Calculated results with some random noise added

Crystal	Space group	Case	Theory	Remark	Result
monoclinic HfO2	P21/c	Ba on Hf's site next to Mg on Hf's site	approximate HSE06	the host may rearrange around Ba_Hf–Mg_Hf(-2); the host may rearrange around Ba_Hf(0)	pairing energy ((Ba_Hf–Mg_Hf)⁻² formed from Ba_Hf⁰ + Mg_Hf⁻², positive means attraction) 1.3 eV
baddeleyite (ZrO₂)	-	vacancy-vacancy pair (V_O–V_Zr)	approximate HSE06	the host may rearrange around v_O–v_Zr(0); the host may rearrange around v_Zr(0); v_Zr can rearrange into a lower defect	pairing energy (neutral defects, positive means attraction) 5.76 eV